Bi(0001) (R-3m) on top of FePt(101) (P4/mmm)
functional: ML-r2SCAN+rVV10
Φ(Bi) − Φ(FePt): -0.85 eV

Pnma Ru2Si(001) on Fd-3m YRh2(111)
functional: ML-r2SCAN+rVV10
Φ(Ru2Si) − Φ(YRh2): 1.20 eV